Calculated results with some random noise added

| formula | space group | case | theory | remark | result |
|---|---|---|---|---|---|
| monoclinic ZrO2 | - | Ta at a site normally held by Zr in the first coordination shell of an empty O lattice site | approximate HSE06 | - | transition level above valence band (0/-1) 4.88 eV |
| ferroelectric orthorhombic HfO2 | - | vacant O site paired with the Sc-on-Hf substitution at nearest-neighbour distance | approximate HSE06 | - | +1/0 charge-state transition energy above the VBM 3.99 eV |
| C | Fd-3m | complex of a Sn atom occupying a C site and a H atom at an interstitial site | approximate HSE06 | - | ε(+1/0) referenced to the valence band edge 2.58 eV |
| 4H-SiC | - | Sc on Si's site next to interstitial O | approximate HSE06 | at or just beyond a band edge in HSE06 | transition level above valence band (+2/+1) -0.14 eV |
| bixbyite Y2O3 | - | Ge on Y's site next to Si on Y's site | approximate HSE06 | - | transition level above valence band (+2/0) 3.23 eV |
| hexagonal La2O3 | - | complex of Sr replacing a La atom and Zr substituting for La | approximate HSE06 | the host may rearrange around Sr_La–Zr_La(-1) | (0/-1) level measured from the valence band maximum 5.17 eV |
| HfZrO4 | Pc | first-neighbour pair formed by substitutional Ta on the Hf site and an interstitial H atom, an ordered alloy | approximate HSE06 | some electrons of Ta_Hf–H_i(-3) may be the host's own; some electrons of Ta_Hf–H_i(-5) may be the host's own; Ta_Hf–H_i(-5) may not be converged | -3/-5 thermodynamic level (from VBM) 5.66 eV |
| Si2N2O | Cmc21 | Si vacancy beside a missing O atom | approximate HSE06 | v_O–v_Si(-3) may not be converged; v_O–v_Si(-4) may not be converged | transition level above valence band (-3/-4) 5.35 eV |